# Machine-learning estimates

compound  method  remark  separation work [J/m^2]
Fm-3m TaN(100) on Immm K2PtS2(011)  ML-r²SCAN+rVV10  this method failed a lab check  0.63